Neural-network predictions (not simulated directly)

When PtRh3Al2 (space group C2/m) is calculated with ML-r2SCAN meta-GGA, the daylight through a 10 nm film is 20.8 %.